Surrogate-model predictions

formula, symmetry, system, functional, remark, result
monoclinic HfO2, P21/c, P_O-Y_Hf complex, ML-HSE06, -, charge-neutral pair binding energy 2.59 eV
C, -, "Cd_C-V_C pair [-2], diamond-cubic", ML-predicted r2SCAN, -, migration barrier 9.29 eV
θ-Al2O3, C2/m, substitutional Y on the Al sublattice next to interstitial F, estimated HSE06, -, binding energy when E_F lies at mid-gap 0.77 eV
4H-SiC, -, Si-site H with an adjacent Si vacancy in charge state -1, ML-estimated r2SCAN, -, migration barrier 4.83 eV
Y2O3, -, "N(i) in charge state +3, bixbyite", ML-estimated r2SCAN, -, rate-limiting migration barrier 1.03 eV
bulk 2H-MoS2, -, Ag_Mo-Na_i complex, ML-HSE06, shallow levels aren't counted, thermodynamic charge transition level (0/-1) from the valence band 0.49 eV
HfSiO4, I41/amd, one N atom in place of a host O atom in the first coordination shell of one C atom in place of a host O atom, estimated HSE06, shallow levels aren't counted, E(+1/0) − E_VBM 3.77 eV
β-Ga2O3, -, complex of Mo in place of one Ga atom and a Cu_i interstitial, surrogate HSE06, -, E_B (neutral) 0.29 eV
α-quartz SiO2, -, interstitial C with Zr at a site normally held by Si as its nearest neighbour, estimated HSE06, shallow levels aren't counted, depth of the -1/-2 level below the CBM 2.14 eV
silicon, -, Au_Si-Cu_i pair, ML-HSE06, -, fixed-charge binding energy (q = -1) 1.16 eV
HfZrO4, Pc, "complex of lanthanum substituting for hafnium and interstitial carbon, an ordered alloy", ML-HSE06, -, binding energy with pair and constituents neutral 2.96 eV
ZrO2, P42/nmc, "Ag_i^+2, tetragonal", ML-predicted r2SCAN, -, rate-limiting migration barrier 1.95 eV
zinc-blende GaAs, -, magnesium substituting for gallium beside a lanthanum atom occupying a gallium site, surrogate HSE06, -, binding energy for E_F pinned at mid-gap 0.02 eV
bixbyite In2O3, Ia-3, magnesium atom occupying an indium site next to a nitrogen atom at an interstitial site, ML-predicted HSE06, -, binding energy (positive if they attract) (Mg_In(-1) + N_i(+2) → Mg_In–N_i(+1)) 1.6 eV
rutile SnO2, P42/mnm, V_Sn-Cu_i pair, ML-predicted HSE06, shallow levels aren't counted, thermodynamic charge transition level (-2/-3) from the valence band 2.83 eV
cubic BN, -, nearest-neighbor pair of O in place of one N atom and Mo substituting for B, surrogate HSE06, -, neutral complex dissociation energy 2.95 eV